Machine-learning estimates, not calculations

[ML-estimated HSE06] monoclinic HfO2, F on O's site next to Se on O's site (remark: shallow levels aren't counted): energy of the +1/-1 transition above the valence band top = 5.29 eV
[ML-estimated HSE06] quartz-type GeO2, Te on O's site next to interstitial Li (remark: shallow levels aren't counted): transition level above valence band (+3/+2) = 0.73 eV
[ML-predicted HSE06] monoclinic ZrO2, La at a site normally held by Zr with the O interstitial as its nearest neighbour (remark: shallow levels aren't counted): transition level above valence band (+2/+1) = 0.56 eV
[estimated HSE06] silicon, interstitial iron beside a sulfur atom occupying a silicon site (remark: shallow levels aren't counted): thermodynamic charge transition level (+2/+1) from the valence band = 0.32 eV
[estimated HSE06] α-Al2O3 (R-3c), Li atom occupying an Al site paired with substitutional N on the O sublattice (remark: shallow levels aren't counted): location of ε(0/-1) above the valence band edge = 2.38 eV
[estimated HSE06] 3C-SiC, nearest-neighbor pair of interstitial lithium and bismuth at a carbon site (remark: shallow levels aren't counted): +1/0 ionization level above the VBM = 2.21 eV
[surrogate HSE06] wurtzite AlN, C on N's site next to interstitial O (remark: shallow levels aren't counted): +5/+4 level, VBM-referenced = 0.1 eV
[ML-estimated HSE06] wurtzite GaN, substitutional C on the Ga site in the first coordination shell of substitutional Zr on the Ga site (remark: shallow levels aren't counted): thermodynamic +2/+1 level above the valence band = 2.67 eV
[surrogate HSE06] alpha-quartz SiO2 (P3221), 1NN complex of F on the O sublattice with Ba occupying one Si site (remark: shallow levels aren't counted): +1/0 level, VBM-referenced = 1.56 eV
[ML-predicted HSE06] orthorhombic Si2N2O, Ge_Si-F_i pair (remark: shallow levels aren't counted): transition level above valence band (-1/-3) = 5.75 eV
[ML-predicted HSE06] Ge-I, Mn at an interstitial site as a nearest neighbour of Al substituting for Ge (remark: shallow levels aren't counted): thermodynamic charge transition level (+1/0) from the valence band = 0.53 eV
[ML-predicted HSE06] cubic GaAs, Na occupying one Ga site next to Cu on the Ga sublattice (remark: shallow levels aren't counted): transition level above valence band (0/-1) = 0.22 eV